Neural-network predictions for known or invented materials (not calculations):

When PdH on AlSb(110) is calculated with ML-DFT-r2SCAN, the interfacial energy is -1.00 J m⁻².

When Nb3Sn on SiGe(110) is calculated with ML-DFT-r2SCAN, the interfacial energy is 0.44 J m⁻².

When Pt₃In on AlN(0001) is calculated with ML-DFT-r2SCAN, the interfacial energy is 1.70 J m⁻².

When WRh3 on InGaP2(001) is calculated with ML-DFT-r2SCAN, the interfacial energy is 0.13 J m⁻².

When TiOs on InGaP₂(001) is calculated with ML-DFT-r2SCAN, the interfacial energy is 0.75 J m⁻².

We ran ML-DFT-r2SCAN on TiAl on Si(110), with interfacial O and found that its interfacial energy is -0.91 J m⁻².

When Sn on H-terminated diamond(111) is calculated with ML-DFT-r2SCAN, the interfacial energy is -0.52 J m⁻².

When Hf₅Ga₃ on diamond(110) is calculated with ML-DFT-r2SCAN, the interfacial energy is 3.19 J m⁻².